monoclinic Zn₂V₂S₇ (space group P2₁/c, No. 14) by ML-r2SCAN+U => bulk modulus K 30 GPa